Estimates for ideal, clean interfaces

Formula; Functional; Remark; Interfacial work of separation [J m⁻²]
Ta₃AlC₂ (0001)/Ag₂SeO₄ (001) interface; surrogate r²SCAN+rVV10; this method failed a lab check: work of separation; 5.5